A fitted model's guesses for known or invented materials (not simulated directly).

* Zr7HfK4N12 (P21/c): ML-r2SCAN meta-GGA estimated band gap Eg 1.49 eV
* Be2MgTe3 (Fdd2), Te vacancy defect: ML-r2SCAN with HSE06 band edges (remark: further charges may be stable) ε(0/−1) − Ev 2.14 eV
* CuPd(110) coating on ZnTiO3(10−14) (ilmenite type): ML-r2SCAN+rVV10 (remark: this method failed a lab check) work of separation (WoS) 1.24 J m⁻²
* Ag2NaAsS4 (I-42m): ML-DD-r2SCANH with spin-orbit coupling estimated band gap Eg 2.16 eV